Source of all values: a machine-learned model estimating the named method's output, not calculations or measurements. Some random noise has been added.

If ML-estimated HSE06 is used for Ag on Si's site next to interstitial H in zinc-blende SiGe (F-43m, an ordered alloy), the resulting Eb (neutral pair from neutral constituents, energy cost of separating the pair) is 1.9 eV.
In ML-estimated HSE06, the Eb (neutral defects, positive means attraction) associated with Y on Ge's site next to interstitial Ru in diamond-cubic Ge (Fd-3m) is 2.2 eV.
Result for a cluster of three Zn substituted next to a vacancy in diamond cubic Si, ML-estimated HSE06 level, total binding energy (fully separated minus clustered, neutral charge states throughout): 5.3 eV.
Question: For S on Ge's site next to Sr on Si's site in zinc-blende SiGe (F-43m, an ordered alloy), what is the binding energy Eb for neutral pair from neutral constituents (positive if bound) in ML-estimated HSE06? Answer: 3.4 eV.
Note on the manganese–manganese complex (Mn<sub>i</sub>–Mn<sub>i</sub>) in diamond cubic silicon: association energy (isolated defects minus complex) for neutral pair from neutral constituents with ML-estimated HSE06 is 1.46 eV.
Modelling an extra W atom between lattice sites trapped by the vacancy-dopant cluster Al4V in diamond cubic elemental silicon (Fd-3m) (remark: all defects neutral) with ML-estimated HSE06, one finds that the stepwise interstitial binding energy is 2.4 eV.
We report the ML-estimated HSE06 cluster binding energy (isolated neutral vacancy and dopants minus the neutral cluster) for a cluster of one Be and one P substituted next to a vacancy in Ge as 2.06 eV.
Note that the ML-estimated HSE06 binding energy (positive if they attract) (between neutral defects) for vanadium substituting for germanium next to aluminum substituting for germanium in zinc blende Si0.5Ge0.5 (ordered arrangement of the alloy atoms) is about 1.20 eV.
